crystal	space group	system	functional	remark	result
Cu2WO4	P-1	Cr(Cu), in the growth that favours it most	ML-r2SCAN with HSE06 band edges	further charges may be stable	formation energy for EF in the middle of the band gap 2.9 eV
Na8TaNb7O24	R3	interstitial H	ML-HSE06	further charges may be stable	ε(-1/0) − Ev 4.4 eV
Si–a-Sc0.7Hf0.3O1.65 interface	-	-	ML-r2SCAN with hybrid band edges	a learned potential made the glass; this method failed a lab check	ΔEc (Sc0.7Hf0.3O1.65 relative to Si) 1.5 eV
junction between InAlN (In fraction 0.25) and ZnO, strained to ZnO (0001)	-	-	ML-HSE06 + SOC	this method failed a lab check	ΔEc (ZnO relative to In0.25Al0.75N) -0.5 eV
AgInHfS4	Imma	-	ML-r2SCAN	without LO-TO splitting	maximum zone-center phonon frequency (no LO-TO splitting) 360 cm⁻¹
Si0.83Al0.12B0.05O0.86N0.7 glass	-	-	ML-r2SCAN with HSE06's shift	a learned potential made the glass; this method failed a lab check	estimated E_Tauc 5.3 eV
Co host with Br solute at T = 500 K	-	-	ML-r2SCAN	-	GB segregation free energy -1.2 eV
Nb2RhAl2	C2/m	-	ML-r2SCAN	-	plasma energy ħω_p 3.5 eV
NiAlBiO4	Pnma	neutral O vacancy, O-rich	ML-r2SCAN+U	-	formation enthalpy 4.3 eV
MnTe2O6	P-31m	(0001) facet	ML-r2SCAN+rVV10	-	ionization potential (IP) 5.6 eV
YRhGe2	Cmcm	-	ML-r2SCAN	-	plasma energy ħω_p 5.0 eV
La6Zn5GaMo2Os4	Cm	-	ML-r2SCAN	-	K0 83 GPa
MgAl2GeN4	P-6	-	ML-HSE06	-	estimated band gap Eg 4.1 eV
Li2Pb3ThTe6	C2/c	-	ML-r2SCAN+rVV10	-	estimated band gap Eg 1.6 eV
monolayer HfSe2 contacted by Mo(110)	-	-	ML-r2SCAN+rVV10 with HSE06 band edges	this method failed a lab check	n-type barrier height 0.2 eV
Ti5MoZn2	P-4m2	-	ML-r2SCAN	-	plasma energy ħω_p 2.5 eV
LaSmInC2	R3m	-	ML-r2SCAN	-	K0 78 GPa
Mg4TeSe3	R-3m	(01-18) facet	ML-r2SCAN	-	ionization potential (IP) 4.6 eV
BaLaSi4	I-4m2	-	ML-r2SCAN	-	electrical resistivity at 300 K 33 uOhm cm
Ba2HfIn3Au12	P4/mmm	-	ML-r2SCAN	-	formation enthalpy -0.4 eV per atom
K7Mn4TlBr16	Amm2	-	ML-r2SCAN+U	-	electron band mass 4 m0
NaTa0.25Sb0.75O3/BiScO3 on KNbO3(001)	-	-	an ML model of a dielectric-dependent hybrid + SOC	this method failed a lab check	ΔEv (NaTa0.25Sb0.75O3 relative to BiScO3) -1.3 eV
AlVSbO6	P21	interstitial vanadium	ML-HSE06	further charges may be stable	ε(0/+1) − Ev 2.1 eV
Co2Ge	P63/mmc	-	ML-r2SCAN+rVV10	-	estimated band gap Eg 0.0 eV
monolayer GeSe contacted by NbC(100)	-	-	ML-r2SCAN+rVV10 with HSE06 band edges	this method failed a lab check	n-type barrier height 0.5 eV
CsCo3SbF13	C2/c	-	ML-r2SCAN+rVV10	-	formation enthalpy -2.4 eV per atom
Cd3ZnTe4	I-42m	I(Te)	an ML model of the study of a defect (r2SCAN+rVV10, against HSE06's band edges)	further charges may be stable	formation energy of the defect with the Fermi level at mid-gap, under growth conditions that favour it 0.3 eV
Immm Sr2PdO3(001) on P212121 GeF2(101)	-	-	ML-r2SCAN+rVV10 with HSE06 band edges	-	ΔEv (Sr2PdO3 relative to GeF2) 1.4 eV
Mg3Se2S	Cc	(010) facet	ML-r2SCAN	-	γ_surf 0.6 J/m²
CoAl(110) on WO3(−101) (monoclinic tungsten trioxide structure)	-	-	ML-r2SCAN+rVV10 with HSE06 band edges	-	n-type barrier height -0.1 eV
junction between InAsP (P fraction 0.625) and Si, strained to Si0.78125Ge0.21875 (001)	-	-	ML-HSE06 + SOC	this method failed a lab check	ΔEv (InAs0.375P0.625 relative to Si) 0.4 eV
B2O3/Al2O3/In2O3-doped SiO2 glass (11.8 mol% B2O3, 9.3 mol% Al2O3 and 3.1 mol% In2O3)	-	-	ML-r2SCAN+rVV10	a learned potential made the glass	elastic modulus 59 GPa